Output of a DFT surrogate for real and hypothetical materials:

Calculations on SrSn₂S₅ (010) in Pccn (from the bulk band edges) with ML-r2SCAN+rVV10 yield an ionization energy of 5.79 eV.

With ML-r²SCAN, we obtain for the (10-1) surface of BaCa5O6 in C2/m (from the bulk band edges) an ionization energy of 3.91 eV.